Estimates for ideal, clean interfaces

| compound | functional | remark | result |
|---|---|---|---|
| ScB2(11-20)/ScPtSb(110) interface | ML-predicted r2SCAN+rVV10 | this method failed a lab check: work of separation | work of separation (WoS) 2.61 J m-2 |
| YScO3(001)/Rb2Se(110) interface | ML-predicted r2SCAN+rVV10 | - | work of separation (WoS) 0.88 J m-2 |
| RuAl(100)/La2O2Te(101) interface | ML-predicted r2SCAN+rVV10 | this method failed a lab check: work of separation | work of separation (WoS) 1.67 J m-2 |
| La(111) in contact with zircon-structured YPO4(100) | ML-predicted r2SCAN+rVV10 | this method failed a lab check: a work of adhesion's change between two substrates | interfacial cleavage energy 1.15 J m-2 |
| Ir(001) on MoN(10−11) (δ-MoN structure) | ML-predicted r2SCAN+rVV10 | this method has passed no lab check, and failed one on pairs that react | interfacial cleavage energy 4.57 J m-2 |
| P-6m2 NbN(10-10) on Fm-3m YH2(110) | ML-predicted r2SCAN+rVV10 | - | work of separation (WoS) 2.14 J m-2 |
| Fm-3m NaI(110) on P42/nmc HfO2(100) | ML-predicted r2SCAN+rVV10 | - | work of separation (WoS) 0.69 J m-2 |
| Tl(0001)/PtSn(10-10) interface | ML-predicted r2SCAN+rVV10 | - | work of separation (WoS) 1.3 J m-2 |
| Pb(111) in contact with TiO2(110) (rutile type) | ML-predicted r2SCAN+rVV10 | this method failed a lab check: a work of adhesion's change between two substrates | interfacial cleavage energy 0.73 J m-2 |
| P63mc AlN(11-20) on I222 Ag2BaSnSe4(001) | ML-predicted r2SCAN+rVV10 | - | work of separation (WoS) 0.86 J m-2 |
| Nb3Ge(100)/SiO2(110) [I-42d] interface | ML-predicted r2SCAN+rVV10 | this method failed a lab check: work of separation | work of separation (WoS) 3.26 J m-2 |
| FePd(101)/TaN(10-10) [P-6m2] interface | ML-predicted r2SCAN+rVV10 | - | work of separation (WoS) 2.2 J m-2 |